Properties predicted by machine learning (not simulated directly):

| Crystal | Symmetry | Case | Theory | Result |
|---|---|---|---|---|
| Ag5BiCrP6S2 | No. 12 | - | ML-r2SCAN | reflectance trough wavelength 534 nm |
| AlCr2LuO6 | No. 52 | - | ML-r2SCAN+U shifted to the HSE06 gap | RI at 589 nm (along c) 2.07 |
| Tl3I2Br | Immm | - | ML-r2SCAN+rVV10 | electron effective mass along the c axis 0.34 m_e |
| ordered Ba0.5Ca0.5CuO2 | No. 139 | - | ML-r2SCAN | second-order elastic constant C12 119 GPa |
| GeN5SnSr4 | No. 15 | - | ML-r2SCAN | polaron binding energy for electrons 64 meV |
| Rb2LiYF6 | Fm-3m | - | ML-r2SCAN shifted to the HSE06 gap with spin–orbit coupling | reciprocal dispersive power 95 |
| KAsF4 | P21 | - | ML-r2SCAN | largest squared electromechanical coupling factor for thickness-shear vibration 5.9 % |
| BaLa4O29Sr10Tc6(2 0 1) | No. 2 | - | ML-r2SCAN+U | energy of occupied surface states above the valence band maximum 0.241 eV |
| As2Se2S | R-3m | - | ML-r2SCAN+rVV10 | second-order elastic constant C44 16.1 GPa |
| Ag5SiY | No. 123 | - | ML-r2SCAN | lowest plasma frequency ωp 4.88 eV |
| AlDyO6W | No. 163 | temp. 300 K | ML-r2SCAN+U | lattice component of thermal conductivity (κl) 6.2 W/m·K |
| CsO6TaU | No. 123 | - | ML-r2SCAN shifted to the HSE06 gap with spin–orbit coupling | double refraction at long wavelengths 0.033 |